Compound & Theory & Remark & Work of separation per unit area [J m-2] \\
\hline
TaNi$_{2}$ (110) (I4/mmm)/Pd$_{3}$P$_{2}$S$_{8}$ (0001) (P-3m1) interface & ML-r2SCAN+rVV10 & this method failed a lab check & 1.78 \\
La$_{2}$O$_{2}$S (01-11) (P-3m1)/Si (100) (Fd-3m) interface & ML-r2SCAN+rVV10 & this method failed a lab check & 1.23 \\